# Predictions of a model fitted to DFT for real and hypothetical materials

Calculations on the PaAs2(001)/Ti5Al2C3(0001) interface with ML-r²SCAN+rVV10 (remark: this method failed a lab check) yield a work of interfacial separation of 3.6 J/m^2.
With ML-r²SCAN+rVV10, we obtain for C6H22ZnN4O8 (P-1, triclinic) an effective mass of holes of 12 m₀.
Calculations on Te migration by the vacancy mechanism in SiTe2 (P-3m1) (charge: -2, path: the easiest) with ML-r²SCAN+rVV10 on a learned potential's paths yield an E_m of 0.8 eV.
Calculations on a Pb(100) contact on Rb2PtCl6(110) with ML-r²SCAN+rVV10 with HSE06 band edges (remark: this method failed a lab check) yield an electron Schottky barrier of 0.5 eV.